Surrogate-model predictions

surrogate r2SCAN+rVV10 gives a cubic LaZn(111)/hexagonal WS$_{2}$(0001) junction (remark: this method failed a lab check: work of separation) a W$_{sep}$ of 1.08 J m⁻².
surrogate r2SCAN+rVV10 gives a hexagonal Nb$_{3}$Te$_{4}$(10-10)/cubic InAs(110) junction (remark: this method failed a lab check: work of separation) a W$_{sep}$ of 0.88 J m⁻².
surrogate r2SCAN+rVV10 gives a β′-TaRu(101)/TaN(11-20) [P-6m2] junction a W$_{sep}$ of 4.14 J m⁻².
surrogate r2SCAN+rVV10 predicts that a monoclinic MoO$_{2}$(100)/rhombohedral RbErS$_{2}$(10-14) junction (remark: this method failed a lab check: work of separation) has a W$_{sep}$ of 0.88 J m⁻².
surrogate r2SCAN+rVV10 gives a L12 NbIr$_{3}$(110)/tetragonal TaMoN(001) junction a W$_{sep}$ of 2.99 J m⁻².
surrogate r2SCAN+rVV10 gives a fcc Cu(110)/CsCl-type TmTl(100) junction a W$_{sep}$ of 3.19 J m⁻².
surrogate r2SCAN+rVV10 gives a hexagonal Ti(0001)/L12 ThRh$_{3}$(111) junction a W$_{sep}$ of 4.98 J m⁻².
surrogate r2SCAN+rVV10 gives a cubic ScPt(111)/orthorhombic CaAg(001) junction a W$_{sep}$ of 2.13 J m⁻².
surrogate r2SCAN+rVV10 predicts that the Re(0001)/Ti-terminated orthorhombic perovskite-type CaTiO$_{3}$(010) interface (remark: this method failed a lab check: a work of adhesion's change between two substrates) has a W$_{sep}$ of 1.68 J m⁻².
surrogate r2SCAN+rVV10 predicts that the Ga(010)/tugarinovite-type MoO$_{2}$(010) interface (remark: this method has passed no lab check, and failed one on pairs that react) has a W$_{sep}$ of 1.36 J m⁻².
surrogate r2SCAN+rVV10 gives P4/mmm MnAl(001) on R-3m NaLuS2(0001) (remark: this method failed a lab check: work of separation) a W$_{sep}$ of 0.4 J m⁻².
surrogate r2SCAN+rVV10 predicts that Pm-3m CoGa(110) on Fm-3m CaSe(100) (remark: this method failed a lab check: work of separation) has a W$_{sep}$ of 0.76 J m⁻².
surrogate r2SCAN+rVV10 predicts that a cubic KZnF$_{3}$(110)/rhombohedral RbDyS$_{2}$(10-14) junction has a W$_{sep}$ of 0.74 J m⁻².
surrogate r2SCAN+rVV10 predicts that a rhombohedral Pt$_{2}$Te$_{3}$(0001)/orthorhombic BaCl$_{2}$(100) junction (remark: this method failed a lab check: work of separation) has a W$_{sep}$ of 0.21 J m⁻².
surrogate r2SCAN+rVV10 gives Im-3m Na(111) on Fm-3m PbF2(110) (remark: this method failed a lab check: work of separation) a W$_{sep}$ of 0.71 J m⁻².
surrogate r2SCAN+rVV10 predicts that a cubic Ti$_{2}$C(100)/cubic GaN(100) junction (remark: this method failed a lab check: work of separation) has a W$_{sep}$ of 4.44 J m⁻².
surrogate r2SCAN+rVV10 predicts that Pm-3n Mo3Ga(110) on Fd-3m ScNi2(110) has a W$_{sep}$ of 5.72 J m⁻².
surrogate r2SCAN+rVV10 gives a D0a TaNi$_{3}$(010)/SiC(100) [F-43m] junction (remark: this method failed a lab check: work of separation) a W$_{sep}$ of 6.99 J m⁻².
surrogate r2SCAN+rVV10 gives Pm-3m NiAl(110) on P-4m2 InGaP2(100) [zincblende (110)] (remark: this method failed a lab check: work of separation) a W$_{sep}$ of 1.63 J m⁻².
surrogate r2SCAN+rVV10 gives Fm-3m Pt(111) on I4/mmm HfH2(101) a W$_{sep}$ of 4.15 J m⁻².
surrogate r2SCAN+rVV10 gives P-3m1 Ta2C(0001) on I4/mmm MoSi2(101) a W$_{sep}$ of 4.72 J m⁻².
surrogate r2SCAN+rVV10 gives a D022 NbGa$_{3}$(101)/trigonal TiSe$_{2}$(0001) junction a W$_{sep}$ of 1 J m⁻².
surrogate r2SCAN+rVV10 predicts that TiAl(101) on Al-ended Ti2AlC(0001) (211 MAX structure) (remark: this method has passed no lab check, and failed one on pairs that react) has a W$_{sep}$ of 3.08 J m⁻².
surrogate r2SCAN+rVV10 gives Imma BaAg2(112) on Cmcm ScGe(111) a W$_{sep}$ of 1.3 J m⁻².